formula, symmetry, functional, bulk modulus B [GPa]
Ni₂VRe₂AsO₁₄, P-31c, ML-r2SCAN+U+rVV10, 62